At the ML-HSE06 hybrid DFT level, Ac2MgVO6 (space group #148) shows a predicted energy band gap of 2.7 eV.
At the ML-r2SCAN on a learned potential's paths level, interstitial B (B_{i}) diffusion in Ti3InB (space group #221) (path: the easiest) shows an E_m of 1.2 eV.